Machine-learning estimates, not calculations

When a C_Y substitution next to a vacant oxygen site in bixbyite Y2O3 is calculated with ML-HSE06, the charge-neutral pair binding energy is 2.25 eV.